Estimates from a network trained on simulations for possibly hypothetical materials (not calculations):

When tetragonal RhFe₈Cu₃O₁₆ [#115] is calculated with ML-r²SCAN+U, the G-modulus is 61 GPa.
When a N-on-O substitution in orthorhombic BaGe₂O₅ [#64] is calculated with ML-HSE06 (remark: further charges may be stable), the ε(-1/0) − Ev is 1.71 eV.
When a (311̄) slab of monoclinic TcCrF₆ [#12] (from the bulk band edges) is calculated with ML-HSE06, the ionization potential (IP) is 7.85 eV.
When orthorhombic TiZnOF₄ [#57] is calculated with ML-r²SCAN, the static εr is 14.0.
When YVO₄(110) with an Ir(111) overlayer is calculated with ML-r²SCAN+rVV10 (remark: this method failed a lab check), the W_sep is 0.96 J m-2.
We ran ML-r²SCAN+rVV10 on monolayer ZrS3 on TiS2 and found that its unrelaxed interfacial cleavage energy is 0.27 J m-2.
When interstitial H in SrMoO4 [P21/c] is calculated with ML-DD-RSH-CAM (remark: further charges may be stable), the ε(0/+1) − Ev is 5.44 eV.
When SrMnPBr [P4/nmm] is calculated with ML-r²SCAN, the hole effective mass is 1.15 m₀.